# Output of a DFT surrogate

Task: estimate the ML-r2SCAN shifted to the HSE06 gap result for HgMgS2 (Amm2).
Answer: refractive index n (λ = 589 nm) 2.58

Q: What does ML-r²SCAN give for strontium yttrium silicide (Sr2Y3Si) (Pmm2)?
A: The luminous transmittance of a 10 nm thick film is 37.4 %.

Task: estimate the ML-r²SCAN result for LiLa(GeN2)2 (P21/m).
Answer: formation energy with SOC -0.73 eV atom⁻¹

Task: estimate the ML-r²SCAN result for SrPt4Cu6 intermetallic (P-6m2).
Answer: elastic modulus c44 47.3 GPa

Q: What does ML-r2SCAN and r2SCAN+rVV10 give for GeBr2N2 (Cc)?
A: The αe is 15.7 Å³ per formula unit.

Q: What does ML-r²SCAN give for Hf4InZn5 intermetallic (P4/mmm)?
A: The S-wave velocity VS is 2.05 km s⁻¹.

Task: estimate the ML-r²SCAN result for Ca6TmMgRh9 (P3112).
Answer: elastic modulus c44 34.4 GPa

Task: estimate the ML-r2SCAN+rVV10 result for Gd2AtBr5 (Amm2).
Answer: predicted direct band gap with SOC 1.93 eV